Surrogate-model predictions

Formula	Functional	Remark	Work of separation [J/m²]
C2 Ni5Ge3(110) deposited on Fm-3m Pd(100)	ML-predicted r2SCAN+rVV10	-	3.76
C2/c ZrMo2O8(20-1) deposited on Fm-3m BaF2(111)	ML-predicted r2SCAN+rVV10	-	0.98
P6_3/mmc Ti(10-10) deposited on Cmcm InPO4(112)	ML-predicted r2SCAN+rVV10	this method failed a lab check: work of separation	3.16
Pnma Ir2Si(001) deposited on Fm-3m InTe(110)	ML-predicted r2SCAN+rVV10	-	2.06
Al(111)/corundum-structured In2O3(01−12) interface	ML-predicted r2SCAN+rVV10	this method failed a lab check: a work of adhesion's change between two substrates	2.09
C2/m Hf2Te(001) deposited on P4/mmm SrNb4O6(001)	ML-predicted r2SCAN+rVV10	-	0.97
Pm-3m Ti3InN(100) deposited on Pnma BaCu2Se2(100)	ML-predicted r2SCAN+rVV10	this method failed a lab check: work of separation	2.4
Fm-3m ErSb(100) on Pm-3m Ti3AlC(100)	ML-predicted r2SCAN+rVV10	-	2.97
F-43m BN(110) on Pna21 MgGeN2(010)	ML-predicted r2SCAN+rVV10	-	1.34
Fd-3m Ti2C(100) deposited on P4/nmm LaOCl(001)	ML-predicted r2SCAN+rVV10	this method failed a lab check: work of separation	0.68
Fm-3m BaF2(111) on Cmcm DyCl3(010)	ML-predicted r2SCAN+rVV10	-	0.2
Pm-3m LaSn3(110) on Fm-3m Co2FeAl(110)	ML-predicted r2SCAN+rVV10	-	2.36
Pnma GdAlO3(001) on F-43m GaSb(110)	ML-predicted r2SCAN+rVV10	-	0.65
Pca2_1 PtGeSe(010) deposited on I-42m Cu2CdSiTe4(001)	ML-predicted r2SCAN+rVV10	-	0.77
P6/mmm TiB2(10-11) deposited on Pnma HfSi(001)	ML-predicted r2SCAN+rVV10	-	2.76
Ce(111)/MoC(10−11) interface	ML-predicted r2SCAN+rVV10	this method has passed no lab check, and failed one on pairs that react	3.48